Surrogate-model predictions

surrogate HSE06 run on hexagonal GeO2, substitutional beryllium impurity at the germanium site paired with a substitutional sodium impurity at the germanium site (Be_Ge–Na_Ge) finished: Eb for (Be_Ge-Na_Ge) (q = -3) from Be_Ge (q = -2) + Na_Ge (q = -1) (energy cost of separating the pair) = 0.56 eV
ML-predicted HSE06 run on ZB AsGa, substitutional silver impurity at the gallium site paired with a substitutional carbon impurity at the arsenic site (Ag_Ga–C_As) (remark: shallow levels aren't counted) finished: ε(2-/-) − Ev = 0.47 eV